Rough figures, taken from calculations and perturbed at random.

The approximate r2SCAN (Ansatz, on a learned potential's structure, mesh ang: 32) data give the energy of segregation per defect for a Σ5(310) grain boundary in molybdenum with oxygen replacing the host atom at the small-volume site as about -2.05 eV.
Approximate r2SCAN+rVV10 with HSE06 band edges puts the conduction band discontinuity ΔE_c (positive if higher in the film) for the trigonal Te(10-10)/cubic ZnS(110) heterojunction at about -1.36 eV.
With exchange and correlation described by approximate PBE0, the (1+/2+) CTL above the VBM for F on O's site next to interstitial O in α-Al2O3 (R-3c) (remark: the host may rearrange around F_O–O_i(+2); the host may rearrange around F_O–O_i(+1)) is about 1.52 eV.
For a complex of a substitutional Y impurity at the Ge site and the O vacancy in hexagonal germania (remark: the host may rearrange around Y_Ge–v_O(-1)), the (1-/1+) CTL above the VBM expected from approximate PBE0 is about 3.55 eV.
For F on O's site next to a vacancy of Hf in HfZrO4 (Pc, an ordered alloy) (remark: F_O–v_Hf can rearrange into a lower defect), we find the approximate DFT-r2SCAN relative energy of the most stable configuration found at 4.81 Å separation (q = -3, closest pair set to zero) to be 0.6 eV.
Checked the approximate DFT-HSE06 complex binding energy (energy cost of separating the pair) for neutral defects for a complex of substitutional As and substitutional Sn in carbon (C) (Fd-3m) (remark: As_C–Sn_C(0) may not be converged) and got -2.14 eV.
For the ΔE_m ([0 1 0] direction) for diffusion of interstitial Mo in aluminum oxide (Al2O3) (C2/m, θ-phase, q=+2, unpaired electrons: 2), the approximate DFT-HSE06 value is about 0.92 eV.
Our approximate HSE06 + spin-orbit coupling estimate of the valence band discontinuity ΔE_v (positive if higher in the first layer) for the ZnMgSe (75% Zn)/ZnSTe (43.75% Te) heterojunction, coherently strained to (001)-oriented GaAs is -0.57 eV.
[approximate r2SCAN+rVV10 with HSE06 band edges] The valence band discontinuity ΔE_v (positive if higher in the bottom layer) for 1L-PdS2/1L-MoSTe (remark: this method failed a lab check: barrier for holes) is 1.74 eV.
